Output of a DFT surrogate for real and hypothetical materials (not simulated directly).

According to ML-r2SCAN, Pd2AuSc2 (P4/mbm, tetragonal) has a resistivity times mean free path along best axis of 11.9 ×10⁻¹⁶ Ω m².
According to ML-r2SCAN, Y3Rh2PdZn3 (P-62m, hexagonal) has a resistivity times mean free path along best axis of 12.5 ×10⁻¹⁶ Ω m².
According to ML-r2SCAN, La10C9 (C2/c, monoclinic) has a resistivity times mean free path along best axis of 48.1 ×10⁻¹⁶ Ω m².
At the ML-r2SCAN level, Sr3LaAl3TaO12 (Cmmm, orthorhombic) shows a resistivity times mean free path along best axis of 37.2 ×10⁻¹⁶ Ω m².